Rough figures, taken from calculations and perturbed at random

Compound & Space group & Case & Theory & Charge-conserving binding energy for Si_Hf(+1) + Ti_Hf(0) → Si_Hf–Ti_Hf(+1) [eV] \\
\hline
monoclinic HfO2 & P21/c & single Ti atom replacing Hf with the Si-on-Hf substitution as its nearest neighbour & approximate HSE06 & 0.05 \\